crystal & symmetry & system & method & result \\
\hline
Zr$_3$Pd$_5$Pt$_{10}$C$_3$ & P4/mmm, no. 123 & (1 1 2)-oriented surface & ML-BEEF-vdW, on RPBE's structures & adsorption energy of H by BEEF-vdW -0.55 eV \\
Ti4ON3 & R-3m & (01-18) surface & ML-r2SCAN & adsorption energy of O by r2SCAN -1.50 eV \\
ScNi$_2$As$_2$ & Amm2, no. 38 & (0 5 1)-oriented surface & an ML model of the study of adsorption in HSE06+D4 (starting from r2SCAN's structures) & adsorption energy of S by HSE06+D4 -1.68 eV \\
La$_2$MnSe$_4$ & Fd$\bar{3}$m, no. 227 & (1 0 0)-oriented surface & ML-RPBE & adsorption energy of OH by RPBE 0.22 eV \\
Pt$_7$AuGe$_2$ & I4/mmm, no. 139 & (1 1 6)-oriented surface & ML-RPBE & adsorption energy of O by RPBE 1.22 eV \\
Sc$_5$Co$_2$Sn & I4/mcm, no. 140 & (4 1 1)-oriented surface & ML-RPBE & adsorption energy of C by RPBE 1.17 eV \\
Sc$_3$Ge$_2$ & P$\bar{6}$m2, no. 187 & (11$\bar{2}$2)-oriented surface & ML-RPBE & adsorption energy of OH by RPBE -2.49 eV \\
Li2ZnGeAs2S2 & Pmn21 & (110) surface & an ML model of the study of adsorption in HSE06 (starting from r2SCAN's structures) & adsorption energy of H by HSE06 0.32 eV \\
Ni$_6$SnAs & P4/mmm, no. 123 & (1 1 2)-oriented surface & ML-RPBE & adsorption energy of CO by RPBE -1.68 eV \\
Nb$_4$VRu$_5$ & P4/mmm, no. 123 & (1 1 1)-oriented surface & an ML model of the study of adsorption in HSE06 (starting from r2SCAN's structures) & adsorption energy of NH3 by HSE06 -1.21 eV \\
Fe$_2$Pt$_3$Al & P4/mmm, no. 123 & (0 0 1)-oriented surface & ML-r2SCAN & adsorption energy of NH3 by r2SCAN -0.98 eV \\
BaPtSn$_3$ & I4mm, no. 107 & (1 0 0)-oriented surface & an ML model of the study of adsorption in HSE06 (starting from r2SCAN's structures) & adsorption energy of H by HSE06 -0.09 eV \\